ML-hybrid DFT (HSE06) gives Na3LuF6 [R3] an estimated band gap of 8.50 eV.

an ML model of the study of adsorption in HSE06+D4 (starting from r²SCAN's structures) predicts that the (112) surface plane of RhPtLa [Pmma] has an adsorption energy of OH by HSE06+D4 of -1.48 eV.